A fitted model's guesses for materials that may not exist (not first-principles results):

BaMgSn<sub>2</sub>F<sub>8</sub> [No. 2] was studied in ML-r²SCAN+rVV10, where its bulk modulus equals 36.5 GPa.
Within ML-r²SCAN+rVV10, LuZr2NbO8 [C2] is found to have a bulk modulus of 176 GPa.